Estimated by a model fitted to DFT

Pt(111) in contact with VB(111) was studied in ML-estimated r2SCAN+rVV10 (remark: this method has passed no lab check, and failed one on pairs that react), where its interfacial work of separation equals 4.87 J/m². In(001) (I4/mmm) with a Nb2Se(001) (C2/m) overlayer was studied in ML-estimated r2SCAN+rVV10, where its interfacial work of separation equals 0.86 J/m². Within ML-estimated r2SCAN+rVV10, SrHfO3(001) (Pnma) with a BaMoO3(100) (Pm-3m) overlayer (remark: this method failed a lab check: work of separation) is found to have an interfacial work of separation of 1.57 J/m². Within ML-estimated r2SCAN+rVV10, SiO2(10-10) (P3221) with a Ba2PCl(0001) (R-3m) overlayer is found to have an interfacial work of separation of 1.5 J/m². Within ML-estimated r2SCAN+rVV10, Fm-3m Pd(100) on P63/mmc ZrNi3(10-10) is found to have an interfacial work of separation of 4.5 J/m². Within ML-estimated r2SCAN+rVV10, RuIn3(101) (P42/mnm) with a Co(110) (Fm-3m) overlayer (remark: this method failed a lab check: work of separation) is found to have an interfacial work of separation of 2.7 J/m². Fd-3m YIr2(111) on Fm-3m Pd(100) was studied in ML-estimated r2SCAN+rVV10, where its interfacial work of separation equals 4.29 J/m². Ga(111) (Cmce) with a CrO2(100) (P42/mnm) overlayer was studied in ML-estimated r2SCAN+rVV10, where its interfacial work of separation equals 1.65 J/m². Within ML-estimated r2SCAN+rVV10, Fm-3m TaC(100) on I4/mmm La2O2Te(101) (remark: this method failed a lab check: work of separation) is found to have an interfacial work of separation of 0.66 J/m². Sc(0001) in contact with TaN-terminated Ta2N(10−11) was studied in ML-estimated r2SCAN+rVV10 (remark: this method has passed no lab check, and failed one on pairs that react), where its interfacial work of separation equals 3.48 J/m². InN(11-20) (P63mc) with a CuMnAs(100) (P4/nmm) overlayer was studied in ML-estimated r2SCAN+rVV10 (remark: this method failed a lab check: work of separation), where its interfacial work of separation equals 1.83 J/m². LaP(100) (Fm-3m) with a BaS3(100) (P-421m) overlayer was studied in ML-estimated r2SCAN+rVV10, where its interfacial work of separation equals 1.07 J/m². Hf2Te(100) (C2/m) with a Mo5Si3(101) (I4/mcm) overlayer was studied in ML-estimated r2SCAN+rVV10, where its interfacial work of separation equals 2.75 J/m². Within ML-estimated r2SCAN+rVV10, P-3m1 Co2AlSi2(0001) on P-31c Ti3O(0001) is found to have an interfacial work of separation of 4.43 J/m². Within ML-estimated r2SCAN+rVV10, CaMg2N2(0001) (P-3m1) with a Ga2S3(010) (Cc) overlayer is found to have an interfacial work of separation of 0.85 J/m². Within ML-estimated r2SCAN+rVV10, AgCd2GaS4(100) (Pmn21) with a Ti3InN(100) (Pm-3m) overlayer (remark: this method failed a lab check: work of separation) is found to have an interfacial work of separation of 2.01 J/m². NdCd(100) (Pm-3m) with a ThSe(100) (Fm-3m) overlayer was studied in ML-estimated r2SCAN+rVV10, where its interfacial work of separation equals 1.43 J/m². CuInSe2(110) (I-42d) with a PbTiO3(100) (P4mm) overlayer was studied in ML-estimated r2SCAN+rVV10, where its interfacial work of separation equals 0.71 J/m². Re(10-11) (P63/mmc) with a MoO2(10-1) (P21/c) overlayer was studied in ML-estimated r2SCAN+rVV10, where its interfacial work of separation equals 3.47 J/m². Within ML-estimated r2SCAN+rVV10, BaTiF6(10-10) (R-3m) with an YZn(110) (Pm-3m) overlayer (remark: this method failed a lab check: work of separation) is found to have an interfacial work of separation of 1.01 J/m². P21/m TiS3(001) on P21/c Ba3As14(010) was studied in ML-estimated r2SCAN+rVV10, where its interfacial work of separation equals 0.21 J/m². Within ML-estimated r2SCAN+rVV10, HfSiO4(110) (I41/amd) with a Hf5Te4(110) (I4/m) overlayer (remark: this method failed a lab check: work of separation) is found to have an interfacial work of separation of 0.66 J/m². Fm-3m HgF2(100) on R-3m NaN3(01-12) was studied in ML-estimated r2SCAN+rVV10, where its interfacial work of separation equals 0.71 J/m². Within ML-estimated r2SCAN+rVV10, Re(10-10) (P63/mmc) with a HfW2(111) (Fd-3m) overlayer is found to have an interfacial work of separation of 6.37 J/m².